The numbers that follow are not calculations or measurements: all are machine-learned estimates of what the specified method would give. Some random noise has been added.

When a defect pair in SiGe with Hf substituting for Si next to the Sb_Ge substitutional defect is treated with surrogate HSE06, the neutral binding energy (referenced to the two isolated neutral defects, positive if pairing is favoured) is 0.8 eV.
Surrogate HSE06 | the Ba-on-Si substitution immediately neighbouring Sc at a site normally held by Si in Si | defect binding energy (pair and separate parts all uncharged, positive means bound) | 2.5 eV
Surrogate HSE06 puts the binding energy for one Mg atom in place of a host Ge atom and a single Hf interstitial on neighbouring sites in SiGe, ordered as zinc blende (the real alloy is random) (remark: all defects neutral) at 2.5 eV.
Using surrogate HSE06, we find that the defect-pair binding energy (all species neutral, positive for attraction) for B substituting for Si directly beside Co on the Ge sublattice in SiGe is 0.16 eV.
For one C atom in an interstitial position next to the Cl_i defect in silicon, we find the surrogate HSE06 pair stabilization energy (energy saved by combining two neutral defects into a neutral complex) to be 0.80 eV.
Q: What is the surrogate HSE06 defect-defect binding energy for one Zr atom in place of a host Si atom in the first coordination shell of Ca at a site normally held by Ge in SiGe (F-43m) (remark: all defects neutral)? A: 2.4 eV.
[surrogate HSE06] The pair binding energy (neutral charge states, negative if unbound) for a single Au atom replacing Ge immediately neighbouring substitutional Ti on the Ge site in germanium is 0.9 eV.
Surrogate HSE06 | the first-neighbour pair formed by the Pd-on-Ge substitution and an interstitial Hf atom in germanium | neutral-pair binding energy (positive when the pair is more stable than its separate neutral parts) | 2.09 eV
The pair binding strength (energy by which the neutral pair lies below its separate neutral constituents) obtained with surrogate HSE06 for Si (Fd-3m) with one Zn atom in an interstitial position sitting right next to interstitial Nb is 1.1 eV.
At the surrogate HSE06 level, the full dissociation energy (cost of separating the cluster into a vacancy and individual dopants, all neutral) for a cluster of one Si and one Sn substituted next to a vacancy in Ge (Fd-3m) is about 0.9 eV.
For the binding energy for one Ni atom in an interstitial position and one vanadium atom in an interstitial position side by side in silicon (remark: all defects neutral), the surrogate HSE06 value is 1.30 eV.
If surrogate HSE06 is used for the F interstitial with Te substituting for Si as its nearest neighbour in silicon (remark: all defects neutral), the resulting pairwise binding energy is 1.4 eV.
Checked the surrogate HSE06 neutral binding energy (referenced to the two isolated neutral defects, positive if pairing is favoured) for a complex of interstitial Pt and a single Li interstitial at nearest-neighbour separation in silicon and got 1.1 eV.
Result for the vacancy-dopant cluster ZnS2V in Ge, surrogate HSE06 level, total complex binding energy (summed formation energies of the neutral constituents minus that of the neutral cluster): 5.25 eV.
This section concerns the nearest-neighbour configuration of Ti substituting for Ge and one Ta atom in an interstitial position in germanium (remark: all defects neutral), whose pair binding energy in surrogate HSE06 is 1.7 eV.
At the surrogate HSE06 level, the defect binding energy (pair and separate parts all uncharged, positive means bound) for the 1NN complex of Ru on the Ge sublattice with an interstitial Pt atom in SiGe, ordered as zinc blende (the real alloy is random) is about 1.09 eV.
At the surrogate HSE06 level, the overall cluster binding energy (all species neutral, positive when more stable than the fully separated parts) for a monovacancy with one As and one Ga substituted in its first shell in Ge (Fd-3m) is 2.31 eV.
The binding energy (separated minus paired, all defects neutral) obtained with surrogate HSE06 for W on the Si sublattice adjacent to one Nb atom in place of a host Ge atom in SiGe, ordered as zinc blende (the real alloy is random) is 2.25 eV.
